These calculated values have been blurred a little, so none is exact.

According to approximate r2SCAN, the double acceptor level (1-/2-) above E_v for a nitrogen–yttrium defect pair (N(O)–Y(Zr)) in zircon (ZrSiO4) equals about 1.86 eV.
The approximate HSE06 prediction for the transition level (2+/2-) above E_v of a carbon–titanium defect pair (C(O)–Ti(Hf)) in monoclinic HfZrO4 (Pc, #7, alloy with ordered site occupancy) is 3.5 eV.
Evaluating the relative energy E_rel at the gallium site in the 1st atomic plane of In0.5Ga0.5P (main interface site taken as zero) for Si in place of Ga or In at the interface of In0.5Ga0.5P on GaAs(001) (1.56×10¹⁴ per cm²) with approximate r2SCAN gives 0.16 eV.
Property: migration barrier height along [0 0 1]; system: Mn(i) migration in orthorhombic HfO2 (Pca2_1, #29, polar orthorhombic, q=0, unpaired electrons: 1) (remark: If the spin changes on the way, to 3 unpaired electrons, the barrier in r2SCAN could be as low as 1.61 eV; If the spin changes on the way, to 3 unpaired electrons, the barrier in HSE06 could be as low as 1.47 eV); approximate HSE06 value: 2.32 eV.
Turning to V(Ni)-mediated W(Ni) diffusion in Ni, the approximate r2SCAN activation energy of the diffusion coefficient amounts to 2.9 eV.
The binding energy E_b (Al(Zr)′ + V(O)^{×} -> (Al(Zr)-V(O))′, positive = bound) for an aluminum–vacancy defect pair (Al(Zr)–V(O)) in m-ZrO2, according to approximate PBE0, is -0.40 eV.
Applied to AlSb(110) covered by Tm (remark: this method failed a lab check: a barrier's change between two contacts on one III–V crystal; this method failed a lab check: a barrier's change between two nitrides or other such compounds on Si or Ge; 4f levels left out), approximate r²SCAN with HSE06 band edges gives the Schottky barrier to the conduction band as about 1.2 eV.
What does approximate r2SCAN give for the energy barrier for three-dimensional migration of V(Ta)-mediated Zr(Ta) diffusion in cubic TaC (Fm-3m, #225, rock-salt)? about 5.3 eV.
